Neural-network predictions for known or invented materials:

ML-r²SCAN run on Zr₂CrAsSe₂ (space group Pmmm, no. 47) finished: K0 = 95 GPa